ML-r2SCAN+U and HSE06 gives In2MnMgO6 (space group R3) an ε_ionic of 8.
ML-r2SCAN and HSE06 gives Mg2CuAlO4 (space group P2/m) an ε_ionic of 5.
ML-r2SCAN+U and HSE06 gives SnCd7Cr7GeO31 (space group Cmcm) an ε_ionic of 6.
ML-r²SCAN gives Li2CdSiSe2S2 (space group P1) an ε_ionic of 2.9.
ML-r²SCAN predicts that Sr3Bi2O6 (space group C2) has an ε_ionic of 11.
ML-r²SCAN predicts that CaMgSbO4F (space group C2/c) has an ε_ionic of 9.
ML-r²SCAN gives Ni2Na2Br3Cl3 (space group P21/c) an ε_ionic of 3.7.
ML-r²SCAN predicts that BaBi2B4O10 (space group P-1) has an ε_ionic of 9.
ML-r2SCAN and r2SCAN+rVV10 predicts that Cu2MgGeTeSe3 (space group Cm) has an ε_ionic of 1.9.
ML-r2SCAN+U and HSE06 gives TaFeCa3O7 (space group R32) an ε_ionic of 23.
ML-r²SCAN gives Sr2CaMgBe3F14 (space group Pnma) an ε_ionic of 6.
ML-r2SCAN+rVV10 and HSE06 gives Au6K4S5 (space group P-62c) an ε_ionic of 3.1.
ML-r2SCAN+U and HSE06 gives Fe2C2S3O15 (space group P42/nmc) an ε_ionic of 3.8.
ML-r2SCAN+U and HSE06 gives TaCeO3 (space group C2/c) an ε_ionic of 15.
ML-r2SCAN+U+rVV10 and HSE06 predicts that CoS(SH) (space group R3m) has an ε_ionic of 0.8.
ML-PBEsol+U predicts that Ru2BaO6 (space group P-31m) has an ε_ionic of 11.
ML-r2SCAN and r2SCAN+rVV10 gives KSH (space group P21/m) an ε_ionic of 2.7.
ML-r2SCAN and r2SCAN+rVV10 gives In4CdAs4S (space group R3m) an ε_ionic of 3.3.
ML-r²SCAN predicts that TiNa4Se4 (space group P-1) has an ε_ionic of 3.5.
ML-r²SCAN predicts that Ga3Cr2Rb3S9 (space group R-3m) has an ε_ionic of 5.
ML-r2SCAN and r2SCAN+rVV10 predicts that GaAgSiO4 (space group I-4) has an ε_ionic of 3.6.
ML-PBEsol+U gives perovskite TiTbO3 an ε_ionic of 14.
ML-r2SCAN and r2SCAN+rVV10 predicts that KCaBeBr5 (space group C2/c) has an ε_ionic of 3.0.
ML-r²SCAN predicts that ZnMg2S2O9 (space group P2) has an ε_ionic of 4.0.